Estimated by a model fitted to DFT

Formula & Functional & Remark & Result \\
\hline
CuAlO₂ (011̄2) [R3̄m] on top of LaInO₃ (001) [Pnma] & ML-r2SCAN+rVV10 & - & separation work 1.7 J/m² \\
Zr (101̄1) [P6₃/mmc] on top of WP₂ (111) [Cmc2₁] & ML-r2SCAN+rVV10 & - & separation work 4.3 J/m² \\
CoSi₂ (110) [Fm3̄m] on top of IrO₂ (100) [P4₂/mnm] & ML-r2SCAN+rVV10 & - & separation work 3.7 J/m² \\
Fe₃Al₂Si₄ (001) [Cmcm] on top of AuSn₄ (110) [Ccce] & ML-r2SCAN+rVV10 & - & separation work 2.2 J/m² \\
Mo₂N (101) [I4₁/amd] on top of CrO₂ (110) [P4₂/mnm] & ML-r2SCAN+rVV10 & - & separation work 3.6 J/m² \\
NbFeSb (110) [F4̄3m] on top of PbZrO₃ (100) [Pbam] & ML-r2SCAN+rVV10 & - & separation work 1.1 J/m² \\
F-43m AlP(111)B on R-3m Bi2Te3(0001) & ML-r2SCAN+rVV10 & - & separation work 0.3 J/m² \\
SrMg (111) [Pm3̄m] on top of V₃Ge (111) [Pm3̄n] & ML-r2SCAN+rVV10 & - & separation work 2.3 J/m² \\
RuAl(110) on N-ended TaN(11−21) (ε-TaN structure) & ML-r2SCAN+rVV10 & this method has passed no lab check, and failed one on pairs that react & ideal work of separation (W_sep) 3.3 J/m² \\
Fm-3m Pt(100) on Pm-3n W(110) & ML-r2SCAN+rVV10 & - & separation work 6.3 J/m² \\
P3121 GeO2(10-11) on Pmmn CrSBr(001) & ML-r2SCAN+rVV10 & - & separation work 0.2 J/m² \\
YPt₃ (100) [Pm3̄m] on top of Ni₂B (101) [I4/mcm] & ML-r2SCAN+rVV10 & - & separation work 4.1 J/m² \\